Estimated by a model fitted to DFT

Within surrogate r2SCAN+rVV10, a 4H SiC (112̄0)/GdScO₃ (110) stack is found to have a work of separation of 2.63 J/m².
a rhombohedral GeTe (112̄0)/RbH (110) stack was studied in surrogate r2SCAN+rVV10, where its work of separation equals 0.76 J/m².
Within surrogate r2SCAN+rVV10, P63/mmc Tm(10-11) on R-3m ScAlCO(01-12) (remark: this method failed a lab check: work of separation) is found to have a work of separation of 2.42 J/m².
Within surrogate r2SCAN+rVV10, Mo (110) bonded to ruthenium diboride-type RuB₂ (110) (remark: this method has passed no lab check, and failed one on pairs that react) is found to have a work of separation of 5.01 J/m².
Within surrogate r2SCAN+rVV10, TiN (001) bonded to Si-ended W5Si3-type Mo₅Si₃ (110) (remark: this method has passed no lab check, and failed one on pairs that react) is found to have a work of separation of 1.58 J/m².
a ScAuSn (100)/TeO₂ (101) stack was studied in surrogate r2SCAN+rVV10, where its work of separation equals 1.61 J/m².
a hexagonal NbN (101̄0)/ZnWO₄ (111) stack was studied in surrogate r2SCAN+rVV10 (remark: this method failed a lab check: work of separation), where its work of separation equals 0.63 J/m².
a Hf₂Si (001)/CuGaSe₂ (110) stack was studied in surrogate r2SCAN+rVV10 (remark: this method failed a lab check: work of separation), where its work of separation equals 2.77 J/m².
P42/mnm SnO2(100) on Fm-3m KBr(100) was studied in surrogate r2SCAN+rVV10, where its work of separation equals 0.44 J/m².
Within surrogate r2SCAN+rVV10, a WSe₂ (0001)/Ag₂SiS₃ (101̄) stack is found to have a work of separation of 0.25 J/m².
Within surrogate r2SCAN+rVV10, Im-3m Mo(110) on I41/amd BaCu2O2(001) (remark: this method failed a lab check: work of separation) is found to have a work of separation of 1.86 J/m².
a TiAl (101)/Pt₂Ge (112̄1) stack was studied in surrogate r2SCAN+rVV10, where its work of separation equals 3.99 J/m².
Within surrogate r2SCAN+rVV10, I-43d Cu15Si4(100) on Fm-3m Ir(111) is found to have a work of separation of 4.03 J/m².
Pm-3m VTc(110) on R-3m AgScO2(01-12) was studied in surrogate r2SCAN+rVV10 (remark: this method failed a lab check: work of separation), where its work of separation equals 2.41 J/m².
a Ni₃Si (110)/Nb₅Te₄ (100) stack was studied in surrogate r2SCAN+rVV10, where its work of separation equals 2.19 J/m².
a Ta (100)/VIr₃ (100) stack was studied in surrogate r2SCAN+rVV10, where its work of separation equals 5.44 J/m².
Within surrogate r2SCAN+rVV10, a TiSi (001)/YGe (001) stack is found to have a work of separation of 1.75 J/m².
Within surrogate r2SCAN+rVV10, a Cr₂AlC (101̄0)/Cu (100) stack is found to have a work of separation of 2.36 J/m².
Within surrogate r2SCAN+rVV10, a Dy (0001)/Mg₂PN₃ (100) stack (remark: this method failed a lab check: work of separation) is found to have a work of separation of 1.78 J/m².
Within surrogate r2SCAN+rVV10, an Y₂C (101̄4)/Pd₃B (001) stack is found to have a work of separation of 2.98 J/m².
a Si (100)/MgBr₂ (0001) stack was studied in surrogate r2SCAN+rVV10, where its work of separation equals 0.17 J/m².
Within surrogate r2SCAN+rVV10, an ErAs (100)/ZrS (001) stack is found to have a work of separation of 0.76 J/m².
a TiAl₃ (101)/MgWO₄ (110) stack was studied in surrogate r2SCAN+rVV10 (remark: this method failed a lab check: work of separation), where its work of separation equals 1.66 J/m².
Within surrogate r2SCAN+rVV10, a Tc (101̄0)/ErMg (100) stack is found to have a work of separation of 3.42 J/m².